Surrogate-model predictions

ceria (CeO2) (Fm-3m), Sc on Ce's site next to interstitial Co | ML-HSE06 | Eb for Sc_Ce^{-} + Co_i^{+} → (Sc_Ce-Co_i)^{0} (positive = bound) 0.83 eV